Rough figures, taken from calculations and perturbed at random

## ferroelectric orthorhombic HfO2, V_{O}–Sc_{Hf} complex
approximate HSE results
ε(+1/0) − E_v: 3.7 eV